Estimated by a model fitted to DFT

tetragonal magnesium silicon arsenide (101) with an α-Pt2Si(100) overlayer by ML-predicted r2SCAN+rVV10 (remark: this method failed a lab check: work of separation) -> work of separation 1.86 J/m²